Formula; Functional; Remark; Formation energy [eV/atom]
melt-quenched amorphous La₀.₆₂Si₀.₃₈O₁.₅₁₉N₀.₁₁₄; ML-r2SCAN+rVV10; a learned potential made the glass; -3.4
melt-quenched amorphous (TeO₂)₀.₅₃₁(In₂O₃)₀.₁₉₇(Al₂O₃)₀.₁₆₃(SiO₂)₀.₁₀₉; ML-r2SCAN+rVV10; a learned potential made the glass; -2.0